Estimates for ideal, clean interfaces

{"compound": "R-3c IrF3(01-12) on P3221 SiO2(10-10)", "method": "ML-predicted r²SCAN+rVV10", "work of separation [J/m²]": 3.5}
{"compound": "P63mc CuI(10-10) on Cmc21 Ag2GeS3(100)", "method": "ML-predicted r²SCAN+rVV10", "work of separation [J/m²]": 0.32}
{"compound": "P63/mmc Tc(10-11) on R-3m AgScO2(01-12)", "method": "ML-predicted r²SCAN+rVV10", "remark": "this method failed a lab check: work of separation", "work of separation [J/m²]": 2.24}
{"compound": "Fm-3m HfN(100) on R-3m KLaTe2(10-14)", "method": "ML-predicted r²SCAN+rVV10", "remark": "this method failed a lab check: work of separation", "work of separation [J/m²]": 0.84}
{"compound": "Fm-3m YN(100) on Fm-3m BaO(100)", "method": "ML-predicted r²SCAN+rVV10", "work of separation [J/m²]": 0.58}
{"compound": "C2/m PaOBr3(10-1) on Pm-3m KMgF3(100)", "method": "ML-predicted r²SCAN+rVV10", "work of separation [J/m²]": 0.2}
{"compound": "Pm-3m LuPd(110) on P4/mcc TaTe4(100)", "method": "ML-predicted r²SCAN+rVV10", "work of separation [J/m²]": 1.55}
{"compound": "P42/nmc Nb4O5(101) on Im-3m Ta(100)", "method": "ML-predicted r²SCAN+rVV10", "work of separation [J/m²]": 3.27}
{"compound": "P-421c Pd4Se(110) on Pnma ZrGe(110)", "method": "ML-predicted r²SCAN+rVV10", "work of separation [J/m²]": 3.48}
{"compound": "Fm-3m LaTe(100) on F-43m ScPtSb(110)", "method": "ML-predicted r²SCAN+rVV10", "remark": "this method failed a lab check: work of separation", "work of separation [J/m²]": 1.27}
{"compound": "Im-3m Cr(100) on I41/amd Mg2NF(001)", "method": "ML-predicted r²SCAN+rVV10", "remark": "this method failed a lab check: work of separation", "work of separation [J/m²]": 2.17}
{"compound": "CoAl(110) coating on bixbyite-type Y2O3(110)", "method": "ML-predicted r²SCAN+rVV10", "remark": "this method failed a lab check: a work of adhesion's change between two substrates", "work of separation [J/m²]": 1.78}
{"compound": "La(001) coating on TiSi2(001) (C54 type)", "method": "ML-predicted r²SCAN+rVV10", "remark": "this method has passed no lab check, and failed one on pairs that react", "work of separation [J/m²]": 2.33}
{"compound": "Pm-3m SmRh(111) on P-3m1 Ti2O(10-10)", "method": "ML-predicted r²SCAN+rVV10", "work of separation [J/m²]": 3.97}
{"compound": "P4/mmm MnIr(110) on I-42d AgInSe2(110)", "method": "ML-predicted r²SCAN+rVV10", "remark": "this method failed a lab check: work of separation", "work of separation [J/m²]": 1.98}
{"compound": "I4/m Hf5Te4(100) on Pmc21 InGaN2(100) [wurtzite (11-20)]", "method": "ML-predicted r²SCAN+rVV10", "remark": "this method failed a lab check: work of separation", "work of separation [J/m²]": 0.65}
{"compound": "P63/mmc Be(10-10) on P4/mbm YB4(001)", "method": "ML-predicted r²SCAN+rVV10", "work of separation [J/m²]": 2.93}
{"compound": "Pm-3m ZrRh3(100) on Fd-3m SrPd2(111)", "method": "ML-predicted r²SCAN+rVV10", "work of separation [J/m²]": 2.53}
{"compound": "C2/c Ta2O5(110) on Pmn21 Cu3PSe4(010)", "method": "ML-predicted r²SCAN+rVV10", "work of separation [J/m²]": 0.46}
{"compound": "P6/mmm YSi2(11-20) on Fm-3m CaF2(110)", "method": "ML-predicted r²SCAN+rVV10", "remark": "this method failed a lab check: work of separation", "work of separation [J/m²]": 0.74}
{"compound": "Fm-3m SrS(100) on I-42d CuInTe2(001)", "method": "ML-predicted r²SCAN+rVV10", "work of separation [J/m²]": 0.38}
{"compound": "P-3m1 SrMg2N2(0001) on P63mc AlN(0001)B", "method": "ML-predicted r²SCAN+rVV10", "work of separation [J/m²]": 3.3}
{"compound": "Fm-3m Co2MnSi(111) on F-43m BeTe(111)A", "method": "ML-predicted r²SCAN+rVV10", "remark": "this method failed a lab check: work of separation", "work of separation [J/m²]": 2.33}
{"compound": "R-3m KLaS2(0001) on P-3m1 CaI2(0001)", "method": "ML-predicted r²SCAN+rVV10", "work of separation [J/m²]": 0.17}